Source of all values: a machine-learned model estimating the named method's output, not calculations or measurements. Some random noise has been added.

System: OsB2(210) coated with Ag(111), with 3.8 phosphorus atoms per square nanometre at the boundary (remark: not checked against measurements); functional: ML-predicted r2SCAN; relaxed work of separation (cost per unit area of detaching the film, with the impurity on the more favourable face): 0.7 J/m².
Using ML-predicted r2SCAN, we find that the relaxed work of separation (cost per unit area of detaching the film, with the impurity on the more favourable face) for MoB2(10-14) coated with Au(001), with 2.9 atoms of nitrogen per square nanometre at the boundary (remark: not checked against measurements) is 1.5 J/m².
Next is Ru(0001) on V-terminated VB2(0001) with 1/4 ML of chromium trapped beneath the film (remark: not checked against measurements), where ML-predicted r2SCAN puts the work of separation (relaxed separated slabs minus the joined interface, per unit area, with the impurity on its preferred side) at about 4.2 J/m².
Note that the ML-predicted r2SCAN relaxed separation work (lower of the values for leaving the impurity on the film or on the substrate) for the interface between Rh(001) and Sc2O3(110) containing fluorine at 1.5 atoms per nm² (remark: not checked against measurements) is 1.0 J/m².
Result for the Ag(111)/B-terminated TaB2(0001) boundary decorated with a sheet density of 1.0e15 oxygen atoms per cm² (remark: this method has passed no lab check, and failed one on pairs that react), ML-predicted r²SCAN+rVV10 level, relaxed interfacial work of separation: 1.19 J/m².
